Approximate values from a learned model.

orthorhombic Ba$_3$SrIn$_2$(0 1 0) [Pmc2$_1$]; ML-r2SCAN meta-GGA; work function 2.42 eV
trigonal Sb$_3$Zn$_2$Tl$_4$(01$\bar{1}$1) [P$\bar{3}$m1]; ML-r2SCAN meta-GGA; work function 4.02 eV
orthorhombic Mg$_{16}$V$_3$Ga$_6$Ag$_4$Rh$_{15}$(0 1 1) [C222]; ML-r2SCAN meta-GGA; work function 3.93 eV
orthorhombic Tm$_6$Ni$_2$Fe(0 1 1) [Immm]; ML-r2SCAN meta-GGA; work function 3.21 eV